Estimated by a model fitted to DFT

formula & symmetry & system & theory & remark & result \\
\hline
4H-SiC & - & arsenic in place of one silicon atom paired with sulfur at a carbon site & estimated HSE06 & - & pair binding energy for a Fermi level at the conduction band's bottom 1.05 eV \\
monoclinic HfO2 & - & W_Hf-Li_i complex & ML-estimated HSE06 & - & binding energy of the -2 complex 1.1 eV \\
hexagonal La2O3 & - & S occupying one O site and Lu at a site normally held by La side by side & surrogate HSE06 & shallow levels aren't counted & thermodynamic charge transition level (+2/0) from the valence band 2.09 eV \\
alpha-Al2O3 & - & Na on the Al sublattice next to Ta substituting for Al & estimated HSE06 & - & binding energy of the neutral pair 10.02 eV \\
rhombohedral perovskite LaAlO3 & - & Ga_O-Sc_La pair & ML-predicted HSE06 & shallow levels aren't counted & charge transition level (+3/+1) below the conduction band minimum 2.66 eV \\
GeO2 & P42/mnm & +1 state of Br on interstitial sites, rutile & ML-estimated r2SCAN & - & migration enthalpy 0.61 eV \\
silicon & - & Pd on Si's site next to interstitial Ni & estimated HSE06 & - & complex binding energy, Pd_Si(0) + Ni_i(0) → Pd_Si–Ni_i(0) 0.5 eV \\
garnet Y3Al5O12 & - & Fe atom at an interstitial site carrying total charge +2 & ML-predicted r2SCAN & - & migration enthalpy 0.78 eV \\
fluorite CaF2 & - & complex of As substituting for F and Na in place of one Ca atom & ML-predicted HSE06 & - & pair binding energy (As_F(-1) + Na_Ca(-1) → As_F–Na_Ca(-2)) -0.16 eV \\
β-Si3N4 & - & single Ge atom replacing Si directly beside Ga occupying one Si site & estimated HSE06 & - & binding energy (positive if they attract) (Fermi level at the valence band's top) -0.02 eV \\
SiGe & - & interstitial Y carrying total charge +3, ordered zinc-blende & ML-predicted r2SCAN & - & kinetic barrier to long-range diffusion 1.58 eV \\
wurtzite AlN & P63mc & lithium atom at an interstitial site beside the aluminum vacancy & ML-predicted HSE06 & - & binding energy of the complex formed via v_Al(-1) + Li_i(+1) → v_Al–Li_i(0) 2.45 eV \\